Ag3In on Si(111), with segregated Ag | ML-DFT-r2SCAN | interfacial energy γ: 0.8 J/m^2